A fitted model's guesses for materials that may not exist.

With ML-hybrid DFT (HSE06), we obtain for Rb2Te3O7 in P-1 a predicted E_g of 4.38 eV. With ML-r²SCAN+rVV10, we obtain for antimony(0001) on a Zr-terminated zirconium tin carbide (0001) substrate (remark: this method failed a lab check) a work of separation (WoS) of 2.11 J m⁻². With ML-r²SCAN+rVV10, we obtain for the gold(100)/bismuth telluride monolayer contact an unrelaxed interfacial cleavage energy of 0.86 J m⁻². With ML-r²SCAN+rVV10 with HSE06 band edges, we obtain for iridium(111) on a potassium magnesium fluoride (110) substrate an electron Schottky barrier of 4.09 eV. Calculations on a P63/mmc chromium aluminum carbide (0001) contact on R-3c praseodymium aluminate (01-12) with ML-r²SCAN+rVV10 with HSE06 band edges (remark: this method failed a lab check; 4f levels left out) yield an electron Schottky barrier of 2.39 eV. Calculations on Y10Zn14Cu21 in I4/mmm with ML-DFT (r2SCAN) yield a predicted E_g of 0.00 eV. With ML-HSE06 + spin-orbit coupling, we obtain for InAs0.6875P0.3125/Cd0.4375Mg0.5625S on In0.5625Ga0.4375As(001) (remark: this method failed a lab check) a conduction band discontinuity ΔE_c (positive if higher in the second layer) of 0.69 eV. Calculations on an In0.375Al0.375Ga0.25N/Ga0.875In0.125N heterostructure (substrate: GaN(0001)) with ML-HSE06 + spin-orbit coupling (remark: this method failed a lab check) yield a conduction band discontinuity ΔE_c (positive if higher in the second layer) of 0.23 eV.